CuCrZrS4 (P4122), Cr vacancy, in the growth that favours it most / ML-r2SCAN with HSE06 band edges (remark: further charges may be stable) / formation energy (EF = Eg/2): 2.36 eV
Zr₂Ni(110) [I4/mcm] deposited on ZnO(112̄0) [P6₃mc] / ML-r2SCAN+rVV10 (remark: this method failed a lab check) / work of separation W_sep: 3.35 J/m2
a-SrO-TeO₂-TiO₂ (32 mol% TeO₂ and 17 mol% TiO₂, balance SrO) / an ML model of a learned potential / mass density: 4.47 g cm⁻³
CaSnGe(010) surface (Cmcm) / an ML model of the study of adsorption in HSE06 (starting from r2SCAN+rVV10's structures) / HSE06 adsorption energy of CO: -0.41 eV
BaSr₄Au₂O₈ (I4/mmm), Li incorporated on the Sr sublattice (Li_Sr) / ML-r2SCAN with HSE06 band edges (remark: further charges may be stable) / (0/-) charge transition level above the VBM: 0.63 eV
Rb₃NaTe₂ (Ibam) / ML-HSE06 / electronic dielectric constant: 3.53
O-terminated diamond(100)/Be₅Au interface / ML-r2SCAN with HSE06 band edges (remark: this method failed a lab check) / n-type Schottky barrier: 2.67 eV
GeNb₂O₇(111̄) surface (P1) / an ML model of the study of adsorption in HSE06 (starting from r2SCAN's structures) / adsorption energy E_ads of F at the HSE06 level: 1.33 eV
TiSb₂(110) [I4/mcm] deposited on CuGaSe₂(101) [I4̄2d], lattice match 2 / ML-r2SCAN+rVV10 (remark: this method failed a lab check) / work of separation W_sep: 1.06 J/m2
Y2CrO5 (C2/c) / ML-r2SCAN+U and HSE06 / ε(0): 14.9
Ca in Ti at 700 K / ML-r2SCAN / ΔG_seg (bulk → GB): -0.32 eV
CaSi₁₀N₁₄ (P3m1) / ML-r2SCAN / B0: 220 GPa